Compound; Method; Remark; Result
InP with an a-Si₀.₇Ti₀.₃O₂ overlayer; ML-r2SCAN with hybrid band edges; "a learned potential made the glass; this method failed a lab check"; band offset CBM(Si₀.₇Ti₀.₃O₂) − CBM(InP) 2.6 eV
GaN with an a-Ti₀.₉Ge₀.₁O₁.₆ overlayer; ML-r2SCAN with hybrid band edges; "a learned potential made the glass; this method failed a lab check"; band offset CBM(Ti₀.₉Ge₀.₁O₁.₆) − CBM(GaN) 0.7 eV
amorphous Hf0.6P0.4O1.8 on GaAs; ML-r2SCAN with hybrid band edges; "a learned potential made the glass; this method failed a lab check"; band offset CBM(Hf₀.₆P₀.₄O₁.₈) − CBM(GaAs) 2.8 eV
amorphous Al0.9Mg0.1O1.05N0.26 on SiGe3; ML-r2SCAN with hybrid band edges; "a learned potential made the glass; this method failed a lab check"; band offset CBM(Al₀.₉Mg₀.₁O₁.₀₅N₀.₂₆) − CBM(SiGe₃) 2.0 eV